Update: CsLi6MgMn3F21 ML-estimated band gap is 3.3 eV.
Under ambient conditions, MoS1.26Se0.74 has an ML-estimated E_g of 1.74 eV.